Surrogate-model predictions for real and hypothetical materials (not calculations)

[ML-r2SCAN with HSE06 band edges] Ba2GaO3F [P4/nmm], lithium-for-gallium substitution (LiGa), Δμ at the growth limit of lowest defect ΔH_f (remark: further charges may be stable): defect formation energy with E_F halfway between the VBM and CBM = -0.18 eV
[an ML model of the study of a defect (r2SCAN+rVV10, against HSE06's band edges)] SnGe7Te8 [R3m], interstitial C (remark: further charges may be stable): formation energy of the defect with the Fermi level at mid-gap, under growth conditions that favour it = 3.14 eV
[ML-r2SCAN+rVV10 with HSE06 band edges] zirconium triselenide [P2_1/m], fluorine-for-selenium substitution (FSe), Δμ at the growth limit of lowest defect ΔH_f (remark: further charges may be stable): defect formation energy with E_F halfway between the VBM and CBM = 1.19 eV
[ML-r2SCAN with HSE06 band edges] Cu2GaBS4 [I-4], chlorine-for-sulfur substitution (ClS), Δμ at the growth limit of lowest defect ΔH_f (remark: further charges may be stable): defect formation energy with E_F halfway between the VBM and CBM = 1.82 eV
[ML-r2SCAN with HSE06 band edges] Al2GeO5 [Pnma], Al vacancy, in the growth that favours it most (remark: further charges may be stable): defect formation energy with E_F halfway between the VBM and CBM = 4.86 eV
[ML-r2SCAN with HSE06 band edges] YGdO3 [Pnma], Cl on O's site, in the growth that favours it most (remark: further charges may be stable): defect formation energy with E_F halfway between the VBM and CBM = 0.87 eV
[ML-r2SCAN with HSE06 band edges] Ba2MgGa2P4 [C2/m], lanthanum-for-barium substitution (LaBa), Δμ at the growth limit of lowest defect ΔH_f (remark: further charges may be stable): defect formation energy with E_F halfway between the VBM and CBM = 0.65 eV
[ML-r2SCAN with HSE06 band edges] Na2Ga2Te3 [R32], titanium-for-sodium substitution (TiNa), Δμ at the growth limit of lowest defect ΔH_f (remark: further charges may be stable): defect formation energy with E_F halfway between the VBM and CBM = 1.32 eV
[ML-r2SCAN+rVV10 with HSE06 band edges] RhGeSe [P21], Rh on Ge's site, in the growth that favours it most (remark: further charges may be stable): defect formation energy with E_F halfway between the VBM and CBM = 1.99 eV
[ML-r2SCAN with HSE06 band edges] zinc metavanadate [Pbcn], lithium-for-zinc substitution (Li_{Zn}), Δμ at the growth limit of lowest defect ΔH_f (remark: further charges may be stable): defect formation energy with E_F halfway between the VBM and CBM = 0.75 eV
[ML-r2SCAN with HSE06 band edges] ordered MgSe0.2S0.8 [C2/m], sulfur self-interstitial (S_{i}), Δμ at the growth limit of lowest defect ΔH_f (remark: further charges may be stable): defect formation energy with E_F halfway between the VBM and CBM = 2.53 eV
[ML-r2SCAN+rVV10 with HSE06 band edges] barium hexafluoroantimonate [P-1], fluorine self-interstitial (F_{i}), Δμ at the growth limit of lowest defect ΔH_f (remark: further charges may be stable): defect formation energy with E_F halfway between the VBM and CBM = 1.86 eV
[ML-r2SCAN with HSE06 band edges] Hg2CdS3 [Cc], mercury monovacancy (VHg), Δμ at the growth limit of lowest defect ΔH_f (remark: further charges may be stable): defect formation energy with E_F halfway between the VBM and CBM = 1.73 eV
[ML-r2SCAN+rVV10 with HSE06 band edges] CuYBS3 [Cm, no. 8], B antisite on the Cu site, Δμ at the growth limit of lowest defect ΔH_f (remark: further charges may be stable): defect formation energy with E_F halfway between the VBM and CBM = 2.50 eV
[ML-r2SCAN+rVV10 with HSE06 band edges] Ca2MgBi2 [Cmc2_1], magnesium monovacancy (VMg), Δμ at the growth limit of lowest defect ΔH_f (remark: further charges may be stable): defect formation energy with E_F halfway between the VBM and CBM = 0.70 eV
[ML-r2SCAN with HSE06 band edges] Ba2ZrSiO6 [Fm-3m], Zr vacancy, in the growth that favours it most (remark: further charges may be stable): defect formation energy with E_F halfway between the VBM and CBM = 0.89 eV